Estimated by a model fitted to DFT

compound  functional  remark  work of separation [J/m2]
I41md NbP(101) on Fm-3m Cu(111)  surrogate r2SCAN+rVV10  -  2.96
Zr(101̄1) on top of SrMg₂N₂(0001)  surrogate r2SCAN+rVV10  this method failed a lab check: work of separation  1.99
Ac(111) on top of MoP₂(111)  surrogate r2SCAN+rVV10  -  2.71
Fm-3m KI(100) on P42/nmc ZrO2(001)  surrogate r2SCAN+rVV10  -  0.36